Estimates, from a fitted model

Columns: ML-estimated coefficient of linear thermal expansion [10⁻⁶/K]; ML-estimated compression modulus [GPa]; ML-estimated Debye temperature [K]; ML-estimated Young's modulus [GPa]; ML-estimated thermal conductivity κ [W/(m K)]
Cs3BaGa3Te7 = 26 15.8 127 21.9 0.475
AlBi4KSe6Te2 = 18 32.0 159 37.1 0.428
In4Ge3O12 = 5.7 151 424 155 5.7
Rb6CaO4 = 26 32.0 205 33.3 1.11
La10In6Ru = 13 47.6 177 60 0.80
Cr2SeO6 = 6.9 185 642 258 11.0
Sr2DySbO6 = 8 145 456 186 2.70
Mn2Sb0.91Bi0.09 = 28 55 225 61 3.77
KAuBa2F8 = 21 39.7 212 41.1 1.14
RbAlSiO4 = 12 54 445 84 2.46
Ir4Si3O12 = 4.0 199 462 223 14.2
HoRu2CGe = 8 172 322 191 13.8
La3AsO3 = 11 89 299 100 2.06
Na0.98Fe0.93Co0.07O2 = 11 96 457 102 6.3
KCr(SiO3)2 = 10 105 608 154 4.14
Sn5O6 = 14 36.9 305 71 4.77
Ba3Mn2S7 = 14 44.1 240 53 1.15
DyScGe = 11 76 320 128 5.9
Li6Ti2O7 = 17 91 714 163 3.39
Nb2RuSe = 8 189 341 208 8.6
Cu0.712Na1.068Se = 29 36.0 249 44.1 1.24
Si2F = 12 44.1 433 77 11.3
CdAgAs = 18 71 197 65 1.19
Ca3N4 = 17 79 473 104 4.36